# Values estimated by a neural network for materials that may not exist

We ran ML-r²SCAN with HSE06 band edges on a phosphorus substitutional on sulfur (PS) in CuMg$_{2}$InS$_{4}$ [#121] (remark: further charges may be stable) and found that its (0/-1) acceptor level above the valence band is 1.3 eV.